# A fitted model's guesses (not calculations)

amorphous AlLaSrOx (Al:La:Sr = 72:17:11) by ML-DFT (r2SCAN) (remark: a learned potential made the glass) => DC dielectric constant 11.7
Ho3Au3Sb4 (space group #220) by ML-DFT (r2SCAN) (remark: 4f levels left out) => estimated bandgap 0.81 eV
La2Sc6Ti6As7 (space group #35) by ML-DFT (r2SCAN) => free-carrier plasma frequency 1.72 eV
Zr6ScSb3Te4Se3 (space group #70) by ML-r²SCAN+rVV10 => estimated bandgap 0.00 eV